# A fitted model's guesses for materials that may not exist (not first-principles results)

Task: estimate the ML-r²SCAN result for Mg2(PO4)F (Pna21).
Answer: universal anisotropic index 0.141

Q: What does ML-r2SCAN+rVV10 give for Y4HfSb5 (I4/m, No. 87)?
A: The product of bulk resistivity and mean free path (ρ0λ) along the optimal axis is 31.5 ×10⁻¹⁶ Ω m².